Surrogate-model predictions

| Formula | Theory | Remark | Result |
|---|---|---|---|
| B2 TiTc(110)/rhombohedral LaCuO3(11-20) interface | ML-predicted r2SCAN+rVV10 | - | ideal work of separation (W_sep) 5.39 J/m² |
| L12 VRh3(110)/hexagonal strontium(0001) interface | ML-predicted r2SCAN+rVV10 | - | ideal work of separation (W_sep) 2.84 J/m² |
| kagome CoSn(10-10)/bcc potassium(110) interface | ML-predicted r2SCAN+rVV10 | - | ideal work of separation (W_sep) 1.06 J/m² |
| cubic praseodymium hexaboride (111)/cubic LaMg(110) interface | ML-predicted r2SCAN+rVV10 | - | ideal work of separation (W_sep) 1.93 J/m² |
| rhombohedral diyttrium carbide (0001)/orthorhombic Ru2Si(100) interface | ML-predicted r2SCAN+rVV10 | - | ideal work of separation (W_sep) 3.61 J/m² |
| tantalum pentoxide (110) (B-type pentoxide type) with a zirconium(0001) overlayer | ML-predicted r2SCAN+rVV10 | this method failed a lab check: a work of adhesion's change between two substrates | separation work 2.53 J/m² |
| P-3m1 ZrTe2(0001) on Fddd Ag2SeO4(001) | ML-predicted r2SCAN+rVV10 | this method failed a lab check: work of separation | ideal work of separation (W_sep) 0.36 J/m² |
| cubic LuPd(111)/rhombohedral cesium dichloroiodide (01-12) interface | ML-predicted r2SCAN+rVV10 | this method failed a lab check: work of separation | ideal work of separation (W_sep) 2.45 J/m² |